Sr2SeS [P21/m], at 300 K by ML-r²SCAN+rVV10 -> median vg of heat-carrying phonons 2.27 km s⁻¹
YbTlF6 [#225] by ML-DFT (r2SCAN) -> DFT+SOC formation energy -3.01 eV/atom
Mg10PtP4 [#87] by ML-r²SCAN+rVV10 -> m*_DOS (electrons) 0.73 m_e
ZnVO3F [#12] by ML-r²SCAN+rVV10 -> energy of cohesion 5.11 eV/atom
Ni5TeSe4 [#156] by ML-r²SCAN+rVV10 -> net magnetization 0.001 Bohr magnetons per atom
GaPt [#166] by ML-DFT (r2SCAN) -> minimum plasma energy ħω_p 4.88 eV
Ho15Ga10Ge2 [#62] by ML-DFT (r2SCAN) -> average volume per atom 23.5 Å³/atom
PtLaTaO6 [#225] by ML-DFT (r2SCAN) -> estimated V(∂Eg^dir/∂V) -4.10 eV
Tl2InRuS2Br11 [#217] by ML-r²SCAN + spin-orbit coupling -> spin-splitting coefficient αVB 0.0849 eV Å
K2CuPdF6 [#139] by ML-DFT (r2SCAN) -> spacing of the two lowest CBs 1.43 eV
CdSn2S4 [P1], at 300 K by ML-DFT (r2SCAN) -> heat-capacity-weighted relative anharmonic linewidth (% of phonon frequency) 3.53
SrAgGeMo8N7 [R-3m] by ML-DFT (r2SCAN) -> spectral reflectance R(λ) at 633 nm 51.4 %
CaYAgTe2S [#63], T = 300 K by ML-r²SCAN+rVV10 -> isochoric heat capacity Cv 1.51 MJ/(m³ K)
Y3CuO5 [P31m], at 300 K by ML-r²SCAN+U -> heat-capacity-weighted relative anharmonic linewidth (% of phonon frequency) 3.05
YCu2Zn5 [Immm] by ML-DFT (r2SCAN) -> Im ε_inter at ħω = 1 eV 41.7
MgF2(110) (P4_2/mnm) with a Ta2GaC(0001) (P6_3/mmc) overlayer by ML-r²SCAN+rVV10 -> shortest film–substrate distance 2.17 Å
Sr4Sb2Se3S4 [#15] by ML-r²SCAN+rVV10 -> highest phonon frequency ω_max 324 cm^-1
TbNiSn [#62] by ML-DFT (r2SCAN) -> solar absorptance αs (opaque) 50.5 %
Ca4Ga6O12S [#217] by ML-GW (G0W0 from r²SCAN) -> estimated direct band gap 5.46 eV
K3Sr9In2As2N3 [#71] by ML-r²SCAN+rVV10 -> electronic density of states at the Fermi level N(EF) 0.205 per eV per atom
Mg6In5Bi [Cmmm] by ML-DFT (r2SCAN) -> spectral reflectance R(λ) at 550 nm 77.9 %
Ti4GaAl3 [#47] by ML-DFT (r2SCAN) -> elastic tensor component C33 198 GPa
YCuSnSe2S [Cmcm] by ML-DFT (r2SCAN) -> estimated direct band gap 1.64 eV
Co0.68Ir0.24Mo0.08 metallic glass by ML-DFT (r2SCAN) (remark: a learned potential made the glass) -> average bond length 2.589 Å